## In(SeO3)(OH) in P-1, #2, Ni_{In}
ML-HSE results
remark: further charges may be stable
(+/0) donor level above the valence band: 0.4 eV